Surrogate-model predictions

polar orthorhombic hafnium dioxide (Pca2_1, No. 29), Te_O–Se_O center; surrogate hybrid DFT (HSE06); pairing energy for Fermi energy at mid-gap (energy cost of separating the pair): 0.56 eV
4H-silicon carbide, vanadium in an interstitial position neighboring a gallium dopant on a silicon site; ML-predicted hybrid DFT (HSE06) (remark: shallow levels aren't counted); E(2+/+) - E_VBM: 1.06 eV
corundum (aluminium oxide), Cu_i–Sc_Al center; surrogate hybrid DFT (HSE06); pairing energy for Sc_Al^{0} + Cu_i^{-} → (Sc_Al–Cu_i)^{-} (energy cost of separating the pair): 1.26 eV